# Neural-network predictions for known or invented materials (not simulated directly)

Rb$_{8}$I$_{3}$BrCl$_{2}$F$_{2}$ (P2/m) | ML-r²SCAN+rVV10 | conduction-band effective mass: 0.42 m₀
Cs$_{3}$In$_{2}$As$_{3}$ (Cmme) | ML-DFT-r2SCAN | ε$_{∞}$: 7.34
BaScCuHf$_{3}$ (Cmcm) | ML-r²SCAN+rVV10 (remark: without LO-TO splitting) | top zone-centre optical mode: 203 cm⁻¹
In$_{2}$TlAs$_{2}$ (P4/nmm) | ML-DFT-r2SCAN | shear modulus: 13.7 GPa
Cu3Hf on amorphous SiO2 | ML-DFT-r2SCAN (remark: a learned potential made the glass) | unrelaxed work of separation: 0.96 J m⁻²
InP–In$_{0.875}$Ga$_{0.125}$As$_{0.5625}$P$_{0.4375}$ heterointerface, (001) orientation, at the in-plane lattice constant of GaP | ML-HSE06+SOC (remark: this method failed a lab check) | band offset VBM(InP) − VBM(In$_{0.875}$Ga$_{0.125}$As$_{0.5625}$P$_{0.4375}$): -0.37 eV
CuLa2O4 (Cc), Cu migration by the vacancy mechanism, charge: 2, path: the easiest | ML-r²SCAN on a learned potential's paths | E$_{mig}$: 1.50 eV
Cu$_{6}$Zn$_{3}$Sb$_{4}$Te$_{12}$ (R3) | ML-DFT-HSE06 | predicted E$_{g}$: 0.92 eV